Estimates, from a fitted model

Columns: ML-estimated refractive index; ML-estimated highest phonon frequency [wavenumbers]; ML-estimated Young's modulus [GPa]; ML-estimated formation enthalpy [eV/atom]
Gd2Tl3AsS6 | 2.80 330 45.2 -1.1
Cs4CoNF3 (Pm-3m) | 1.74 540 22.6 -1.8
SrTl2S4 | 2.63 370 39.7 -0.8
Cs0.8Rb0.2Cl | 1.61 130 23.5 -2.3
CsV6ClO18 | 2.12 1100 59 -2.1
BaFe2Te2O | 3.06 510 52 -1.2
CuH4Ba2(ClO2)2 | 1.73 2800 44.7 -1.9
La2Zr1.95Sn0.05O7 | 2.08 750 221 -3.9